Surrogate-model predictions for real and hypothetical materials (not calculations).

Within ML-r2SCAN+rVV10, amorphous Ag₉S₉₁ (at.%) (remark: a learned potential made the glass) is found to have a volumetric mass density of 2.69 g/cm³.
TiSc₃ in P-3, trigonal was studied in ML-DFT (r2SCAN), where its free-carrier plasma frequency equals 1.63 eV.
Within ML-DFT (r2SCAN), Ge2N in I-4 is found to have a shear modulus of 48.1 GPa.
Within ML-r2SCAN+rVV10, the (01-12) face of Pt₂AgEr₄ in R-3m, rhombohedral is found to have a vacuum work function of 3.17 eV.